Estimated by a model fitted to DFT

rhombohedral NiS(02-21) grown on TiSi2(111) (Fddd) by surrogate r2SCAN+rVV10 -> work per unit area to separate the interface into two free surfaces 2.24 J m-2
P6/mmm TiB2(0001) on I41/amd TiO2(101) by surrogate r2SCAN+rVV10 (remark: this method failed a lab check: work of separation) -> work per unit area to separate the interface into two free surfaces 3.32 J m-2
bcc W(100) grown on trigonal CaCd2As2(0001) by surrogate r2SCAN+rVV10 (remark: this method failed a lab check: work of separation) -> work per unit area to separate the interface into two free surfaces 2.31 J m-2
cubic Laves phase PrPt2(100) grown on C40 TaGe2(10-11) by surrogate r2SCAN+rVV10 -> work per unit area to separate the interface into two free surfaces 3.07 J m-2
hexagonal VB2(10-11) grown on cubic AuZn(110) by surrogate r2SCAN+rVV10 -> work per unit area to separate the interface into two free surfaces 2.2 J m-2
Ir(001) on HfGeO4(112) (scheelite structure) by surrogate r2SCAN+rVV10 (remark: this method failed a lab check: a work of adhesion's change between two substrates) -> reversible work per unit area to separate the interface into two free surfaces 2.13 J m-2
cubic ScSe(100) grown on cubic PbSe(111) by surrogate r2SCAN+rVV10 (remark: this method failed a lab check: work of separation) -> work per unit area to separate the interface into two free surfaces 0.44 J m-2
CaCu5-type YCo5(11-21) grown on A15 Cr3Si(100) by surrogate r2SCAN+rVV10 -> work per unit area to separate the interface into two free surfaces 4.45 J m-2